Machine-learning estimates, not calculations

surrogate r2SCAN+rVV10 gives trigonal BaMg2As2(0001) with a hexagonal Si3N4(10-10) overlayer a work of separation (WoS) of 1.89 J m⁻².
surrogate r2SCAN+rVV10 predicts that orthorhombic ScAlN2(010) [wurtzite (10-10)] with a hexagonal C(0001) overlayer (remark: this method failed a lab check: work of separation) has a work of separation (WoS) of 0.58 J m⁻².
surrogate r2SCAN+rVV10 gives orthorhombic NiGe(101) with a tetragonal TaAs(103) overlayer a work of separation (WoS) of 2.43 J m⁻².
surrogate r2SCAN+rVV10 predicts that rhombohedral RbLaSe2(10-14) with a bcc Ta(110) overlayer (remark: this method failed a lab check: work of separation) has a work of separation (WoS) of 1.23 J m⁻².